Properties predicted by machine learning for possibly hypothetical materials (not calculations):

ML-DFT-r2SCAN gives a Pt$_{14}$Te$_{25}$(0001) slab in P3 a surface energy of 0.21 J/m².
ML-DFT-HSE06 predicts that Tl2Te2O7 in P1 has an electronic permittivity of 4.61.
ML-DFT-r2SCAN gives ZrC on 3C-SiC(001) an interface energy of 2.44 J/m².
ML-DFT-r2SCAN predicts that CaO$_5$PbSi in C2/c has a static dielectric constant of 21.8.